Compound	Symmetry	Method	Result
Ca2Ir4Al3P	P-4m2	ML-r²SCAN	interband ε<sub>2</sub> at 1.5 eV 25.1
Ag<sub>5</sub>As<sub>3</sub>Se<sub>6</sub>S<sub>3</sub>	Pbca	ML-r2SCAN+rVV10 shifted to the HSE06 gap	index of refraction n for 589 nm light 3.41
BaMgZnGa<sub>2</sub>	Imm2	ML-r²SCAN	optical reflectivity R at 633 nm 54.8 %
BaSr<sub>2</sub>Zn<sub>6</sub>	Amm2	ML-r²SCAN	α<sub>s</sub> (opaque sample) 31.8 %
La2Rh3AuGa4	P-4m2	ML-r²SCAN	single-crystal elastic constant C11 142 GPa
In0.125Ga0.875As/In0.125Al0.1875Ga0.6875As on GaAs(001)	-	ML-HSE06+SOC	estimated energy gap of the first layer 1.09 eV
Y4AuIn12	Im-3m	ML-r²SCAN	density of states at the Fermi level 0.356 per eV per atom
Sr<sub>8</sub>O<sub>7</sub>	Fm-3m	ML-r2SCAN shifted to the HSE06 gap	index of refraction n for 589 nm light 1.93